Machine-learning estimates for materials that may not exist (not simulated directly)

| Formula | Symmetry | Theory | Predicted electronic band gap [eV] |
|---|---|---|---|
| Fe3B4O | P3m1 | ML-r²SCAN | 0.00 |